Surrogate-model predictions

Task: estimate the ML-r2SCAN+rVV10 result for Mg (0001) bonded to Al-terminated AlB2 (0001) (remark: this method has passed no lab check, and failed one on pairs that react).
Answer: ideal work of separation 1.45 J m⁻²

Q: What does ML-r2SCAN+rVV10 give for P63/mmc Pt2Si3(10-10) on Pm-3m RuAl(100)?
A: The ideal work of separation is 4.85 J m⁻².

Q: What does ML-r2SCAN+rVV10 give for the B2 HoMg (110)/cubic CdTe (110) interface (remark: this method failed a lab check: work of separation)?
A: The ideal work of separation is 1.61 J m⁻².

Q: What does ML-r2SCAN+rVV10 give for the cubic ZrB12 (100)/orthorhombic K2Se3 (010) interface (remark: this method failed a lab check: work of separation)?
A: The ideal work of separation is 2.09 J m⁻².

Task: estimate the ML-r2SCAN+rVV10 result for the trigonal Te (10-10)/hexagonal SrAgP (10-14) interface.
Answer: ideal work of separation 1 J m⁻²

Task: estimate the ML-r2SCAN+rVV10 result for the rhombohedral PdCoO2 (01-15)/hexagonal Sm (0001) interface.
Answer: ideal work of separation 4.6 J m⁻²

Task: estimate the ML-r2SCAN+rVV10 result for the rhombohedral PdCoO2 (0001)/anti-Ruddlesden–Popper Ca4Bi2O (001) interface (remark: this method failed a lab check: work of separation).
Answer: ideal work of separation 2.67 J m⁻²

Task: estimate the ML-r2SCAN+rVV10 result for the 6H SiC (0001)A/hexagonal MoTe2 (0001) interface.
Answer: ideal work of separation 0.57 J m⁻²

Q: What does ML-r2SCAN+rVV10 give for Sc(0001) on Ca-ended CaTiO3(010) (orthorhombic perovskite structure) (remark: this method failed a lab check: a work of adhesion's change between two substrates)?
A: The ideal work of separation is 1.77 J m⁻².

Task: estimate the ML-r2SCAN+rVV10 result for the fcc Co (100)/orthorhombic antiperovskite Ba3GeO (010) interface (remark: this method failed a lab check: work of separation).
Answer: ideal work of separation 0.91 J m⁻²

Q: What does ML-r2SCAN+rVV10 give for the bcc Na (111)/hexagonal K3P (10-10) interface (remark: this method failed a lab check: work of separation)?
A: The ideal work of separation is 0.42 J m⁻².

Q: What does ML-r2SCAN+rVV10 give for R-3m RbTmO2(0001) on Fm-3m Rb2PtCl6(111)?
A: The ideal work of separation is 0.48 J m⁻².

Task: estimate the ML-r2SCAN+rVV10 result for the cubic Ta3Al2C (110)/antifluorite K2Te (110) interface (remark: this method failed a lab check: work of separation).
Answer: ideal work of separation 0.99 J m⁻²

Task: estimate the ML-r2SCAN+rVV10 result for P63/mmc Mg(0001) on Pmn21 Cu2HgSiSe4(010) (remark: this method failed a lab check: work of separation).
Answer: ideal work of separation 0.64 J m⁻²

Q: What does ML-r2SCAN+rVV10 give for the kagome CoSn (10-10)/orthorhombic ZrSi (010) interface?
A: The ideal work of separation is 2.99 J m⁻².

Q: What does ML-r2SCAN+rVV10 give for the hexagonal Hf2S (0001)/hexagonal ZnO (0001)A interface (remark: this method failed a lab check: work of separation)?
A: The ideal work of separation is 3.95 J m⁻².

Task: estimate the ML-r2SCAN+rVV10 result for the orthorhombic ZrPtGe (001)/rhombohedral PtTe (0001) interface.
Answer: ideal work of separation 1.52 J m⁻²

Q: What does ML-r2SCAN+rVV10 give for Fd-3m HfMo2(110) on R-3m RbLaS2(0001) (remark: this method failed a lab check: work of separation)?
A: The ideal work of separation is 0.45 J m⁻².

Q: What does ML-r2SCAN+rVV10 give for Ga(010) on Ta-ended TaN(10−12) (tungsten carbide structure) (remark: this method has passed no lab check, and failed one on pairs that react)?
A: The ideal work of separation is 3.39 J m⁻².

Task: estimate the ML-r2SCAN+rVV10 result for the orthorhombic SrNbO3 (010)/C49 ZrSi2 (010) interface.
Answer: ideal work of separation 2.55 J m⁻²

Task: estimate the ML-r2SCAN+rVV10 result for the trigonal Ni2In3 (01-11)/L12 NbIr3 (110) interface.
Answer: ideal work of separation 3.56 J m⁻²

Q: What does ML-r2SCAN+rVV10 give for P63/mmc Nd(0001) on C2/m Zn2V2O7(021) (remark: this method failed a lab check: work of separation)?
A: The ideal work of separation is 2.79 J m⁻².

Task: estimate the ML-r2SCAN+rVV10 result for the antifluorite Li2O (111)/hexagonal Na3As (0001) interface.
Answer: ideal work of separation 0.39 J m⁻²

Task: estimate the ML-r2SCAN+rVV10 result for the hexagonal Pt2B (0001)/orthorhombic PbCl2 (001) interface (remark: this method failed a lab check: work of separation).
Answer: ideal work of separation 0.93 J m⁻²

Q: What does ML-r2SCAN+rVV10 give for the fcc Al (100)/cubic LaN (100) interface (remark: this method failed a lab check: work of separation)?
A: The ideal work of separation is 1.36 J m⁻².

Q: What does ML-r2SCAN+rVV10 give for the trigonal Ta2C (10-10)/rutile RuO2 (110) interface?
A: The ideal work of separation is 5.9 J m⁻².

Q: What does ML-r2SCAN+rVV10 give for P6/mmm YSi2(11-20) on Fm-3m Pd(100)?
A: The ideal work of separation is 3.86 J m⁻².

Task: estimate the ML-r2SCAN+rVV10 result for P-3m1 ZrTe2(0001) on R-3m RbHoO2(10-14) (remark: this method failed a lab check: work of separation).
Answer: ideal work of separation 0.39 J m⁻²

Task: estimate the ML-r2SCAN+rVV10 result for the orthorhombic Fe3C (010)/MAX-phase Ti2AlN (0001) interface.
Answer: ideal work of separation 4.92 J m⁻²

Q: What does ML-r2SCAN+rVV10 give for the orthorhombic Ni3B (010)/monoclinic HgCdO2 (11-1) interface (remark: this method failed a lab check: work of separation)?
A: The ideal work of separation is 2.21 J m⁻².

Q: What does ML-r2SCAN+rVV10 give for I4/mmm TiH2(101) on Fd-3m TiW(100) [bcc (100)]?
A: The ideal work of separation is 3.02 J m⁻².

Q: What does ML-r2SCAN+rVV10 give for the pyrite-type CuS2 (100)/monoclinic Li3TaO4 (001) interface (remark: this method failed a lab check: work of separation)?
A: The ideal work of separation is 0.56 J m⁻².